compound & space group & system & functional & isotopically pure κph [W/mK] \\
\hline
ZnSrO₂ & P4/mmm & for T = 300 K & ML-r2SCAN meta-GGA & 4.9 \\
InKSe₂ & R3̄m & for T = 300 K & ML-r2SCAN meta-GGA & 2.08 \\